Approximate values from a learned model for materials that may not exist (not simulated directly).

Calculations on Rb2PdBr3Cl [Amm2] with ML-r2SCAN+rVV10 shifted to the HSE06 gap yield a predicted onset above band gap of 1.085 eV.

With ML-r2SCAN shifted to the HSE06 gap, we obtain for lithium silver indium chloride (LiAg2InCl6) [No. 146] a predicted onset above band gap of 0.390 eV.

Calculations on C11H14BPtF4 [Cc] with ML-r2SCAN+rVV10 shifted to the HSE06 gap yield a predicted onset above band gap of 0.027 eV.

With ML-r2SCAN shifted to the HSE06 gap, we obtain for SrLi2Sb2O7 [No. 63] a predicted onset above band gap of 0.627 eV.